CuCo2O4 [Imma], (110) surface by ML-r2SCAN => adsorption energy of N by r2SCAN 1.57 eV
orthorhombic ordered Ga$_2$Se$_{1.5}$Te$_{1.5}$ [Pmc2$_1$], (010) surface by ML-RPBE => adsorption energy of C by RPBE 4.43 eV
tetragonal Si$_3$Ag$_2$ [P4/nmm], (001) surface by ML-r2SCAN => adsorption energy of H2O by r2SCAN -0.35 eV
orthorhombic aluminum gallium oxide Al$_2$Ga$_4$O$_9$ [Pbam], (010) surface by ML-RPBE => adsorption energy of N by RPBE 2.81 eV
hexagonal manganese platinum nitride Mn$_2$PtN [P6$_3$/mmc], (10$\bar{1}$2) surface by an ML model of the study of adsorption in HSE06 (starting from r2SCAN's structures) => adsorption energy of H by HSE06 -0.68 eV
CaGe(BO3)2 [R-3c], (01-14) surface by ML-RPBE => adsorption energy of N by RPBE 2.86 eV
hexagonal intermetallic PrPtIn [P$\bar{6}$2m], (11$\bar{2}$0) surface by ML-r2SCAN => adsorption energy of H by r2SCAN -0.51 eV
hexagonal Zr2AgN(20-23) surface [P63/mmc] by an ML model of the study of adsorption in HSE06 (starting from r2SCAN+rVV10's structures) => adsorption energy of S by HSE06 -3.47 eV